crystal, method, remark, Ec − EF at the interface [eV]
Pm-3m MgPd(110) on C2/c Nb2O5(100), ML-r2SCAN+rVV10 with HSE06 band edges, this method failed a lab check, 0.20
Pbcn FeAl3Si2(001) on R-3c LaAlO3(01-12), ML-r2SCAN+rVV10 with HSE06 band edges, this method failed a lab check, 1.82
TmTl(100) contact on Ba₂ZnN₂(001), ML-r2SCAN+rVV10 with HSE06 band edges, this method failed a lab check; 4f levels left out, 0.30
TaO₂(100) contact on BaSiN₂(010), ML-r2SCAN+rVV10 with HSE06 band edges, this method failed a lab check, 3.83
P-6m2 NbN(10-10) on I-42d AgAlS2(101), ML-r2SCAN+rVV10 with HSE06 band edges, this method failed a lab check, 2.22
Ta₂C(011̄1) contact on CaZn₂P₂(0001), ML-r2SCAN+rVV10 with HSE06 band edges, this method failed a lab check, 0.60
TaN(101̄1) [P6̄2m] contact on CaSc₂O₄(001), ML-r2SCAN+rVV10 with HSE06 band edges, this method failed a lab check, 1.31
"SrPd₅(0001) contact on MgTe(101̄0), fit 3", ML-r2SCAN+rVV10 with HSE06 band edges, this method failed a lab check, 1.68
P63/mmc Pr(0001) on Fd-3m MgAl2O4(111), ML-r2SCAN+rVV10 with HSE06 band edges, this method failed a lab check; 4f levels left out, 2.06
NiGe(001) contact on BaHfN₂(001), ML-r2SCAN+rVV10 with HSE06 band edges, this method failed a lab check, 0.58
TmTl(100) contact on CaCd₂As₂(0001), ML-r2SCAN+rVV10 with HSE06 band edges, this method failed a lab check; 4f levels left out, 0.25
PtSn₂(110) contact on Sr₃Ti₂O₇(001), ML-r2SCAN+rVV10 with HSE06 band edges, this method failed a lab check, 0.74
Ru(101̄0) contact on InSb(110), ML-r2SCAN+rVV10 with HSE06 band edges, this method failed a lab check, -0.29
"Fm-3m NiSi2(111) on P63/mmc GaSe(0001), fit 2", ML-r2SCAN+rVV10 with HSE06 band edges, this method failed a lab check, 0.74
Pm-3m TiIr3(110) on F-43m SiC(110), ML-r2SCAN+rVV10 with HSE06 band edges, this method failed a lab check, 0.77
"IrO₂(110) contact on trigonal La₂O₃(011̄1), fit 3", ML-r2SCAN+rVV10 with HSE06 band edges, this method failed a lab check, 3.51